Crystal & Symmetry & System & Functional & Remark & Result \\
\hline
Al4Tb3Ti4 & Cm & - & ML-DFT (r2SCAN) & - & modulus of elasticity in shear 49 GPa \\
CaF2-type NiSi2(111) grown on trigonal BaMg2As2(0001) & - & - & ML-r2SCAN+rVV10 & this method failed a lab check & work of separation per unit area 1.1 J m⁻² \\
Cs3AcTa2O8 & P-3m1 & (01-12) surface & ML-DFT (r2SCAN) & - & IP 5.2 eV \\
orthorhombic NaScO2 & Pna2_1 & - & ML-DFT (r2SCAN) & - & ε_elec from r2SCAN 3.0 \\
triclinic LaBiMg6O9 & P-1 & bismuth diffusion via vacancies, ion charge: 2, path: the easiest & ML-HSE06 on a learned potential's paths & - & migration energy ΔE_m 1.9 eV \\
tetragonal Ba4Cd8Zn3BeTe16 & I-4 & - & ML-HSEsol & - & estimated energy band gap 1.9 eV \\
Mo(110) on MgCO3(10−14) (calcite structure) & - & - & ML-r2SCAN+rVV10 with HSE06 band edges & - & Schottky barrier height for electrons 2.3 eV \\
cubic Sm3CdN & Pm-3m & - & ML-hybrid DFT (HSE06) & 4f levels left out & estimated energy band gap 0.0 eV \\
Ba0.5Sr0.5ZrO3/KTaO3 on SrZrO3(001) & - & - & an ML model of a dielectric-dependent hybrid+SOC & this method failed a lab check & conduction band lineup (KTaO3 measured from Ba0.5Sr0.5ZrO3) -1.6 eV \\
monoclinic LaAl5N6 & C2/m & - & ML-DFT (r2SCAN) & - & electron effective mass m* 0.6 mₑ \\
amorphous Hf56Sr32Ca12 oxynitride with 64% N & - & - & ML-r2SCAN+rVV10 & a learned potential made the glass & E_form -2.2 eV atom⁻¹ \\
cubic ScCu2In & Fm-3m & - & ML-DFT (r2SCAN) & - & bulk resistivity at room temperature 14 uOhm cm \\
orthorhombic Cs6In3As5 (010) & Cmce & - & ML-r2SCAN+rVV10 & - & E_surf 0.2 J m⁻² \\
orthorhombic Gd5Ho4Fe3O17 & Aem2 & at T = 300 K & ML-DFT (r2SCAN) & - & lattice thermal conductivity κ_l in the absence of isotopic disorder 4 W/m·K \\
Zr2Si on InP(001) & - & - & ML-DFT (r2SCAN) & - & interfacial energy γ -0.2 J m⁻² \\
tetragonal C20H36ClCuN4 & I-4m2 & - & ML-hybrid DFT (HSE06) & - & estimated energy band gap 4.8 eV \\
triclinic RbBiWMoO8 & P-1 & - & ML-r2SCAN+rVV10 & - & estimated energy band gap 3.1 eV \\
hexagonal CdS(11-20) grown on hexagonal AlN(11-20) & - & - & ML-r2SCAN+rVV10 & this method failed a lab check & work of separation per unit area 1.0 J m⁻² \\
non-crystalline 34.4ZrO2–30SiO2–24.4HfO2–11.1La2O3 (mol%) & - & - & ML-r2SCAN+rVV10 & a learned potential made the glass & E_form -3.5 eV atom⁻¹ \\
β-AlGaO3/β-Al1.5In0.25Ga0.25O3 heterostructure, coherently strained to (001)-oriented β-AlGaO3 & - & - & an ML model of a dielectric-dependent hybrid+SOC & this method failed a lab check & conduction band lineup (β-Al1.5In0.25Ga0.25O3 measured from β-AlGaO3) -0.1 eV \\
non-crystalline S20As38Se42 & - & - & ML-r2SCAN+rVV10 & a learned potential made the glass & volumetric mass density 4.0 g/cc \\
non-crystalline Ge26Ga4Sb35S35 & - & - & an ML model of a learned potential & - & volumetric mass density 4.6 g/cc \\
monoclinic NiFe2TeO6 & Cm & - & ML-r2SCAN+U & - & modulus of elasticity in shear 43 GPa \\
non-crystalline 58.3Ga2O3–33.3SrO–8.3Al2O3 (mol%) & - & - & ML-hybrid DFT (HSE06) & a learned potential made the glass & estimated bandgap energy with band tails included 4.3 eV \\